A fitted model's guesses for real and hypothetical materials.

KTaSb₂O₆ in Pa3̄ (300 K) was studied in ML-r²SCAN, where its phonon thermal conductivity κph in grains of size 100 nm equals 1.10 W/(m·K). Sr₂AgTaO₆ in Fm3̄m (300 K) was studied in ML-r²SCAN, where its phonon thermal conductivity κph in grains of size 100 nm equals 2.55 W/(m·K). Within ML-r²SCAN, YSc2N3O12 in P21 (at 300 K) is found to have a phonon thermal conductivity κph in grains of size 100 nm of 1.08 W/(m·K). Within ML-r²SCAN, Sc₂WO₆ in C2/c (300 K) is found to have a phonon thermal conductivity κph in grains of size 100 nm of 3.35 W/(m·K). Within ML-r2SCAN+rVV10, Na₃YBr₆ in R3̄ (300 K) is found to have a phonon thermal conductivity κph in grains of size 100 nm of 0.53 W/(m·K). Within ML-r²SCAN, GaSbS₃ in Pnma (300 K) is found to have a phonon thermal conductivity κph in grains of size 100 nm of 1.32 W/(m·K). Within ML-r2SCAN+U, Ag₃CrO₄ in Fmm2 (300 K) is found to have a phonon thermal conductivity κph in grains of size 100 nm of 1.04 W/(m·K). Within ML-r²SCAN, Ba₂MgGe₂OSe₆ in P4̄2₁m (300 K) is found to have a phonon thermal conductivity κph in grains of size 100 nm of 0.88 W/(m·K).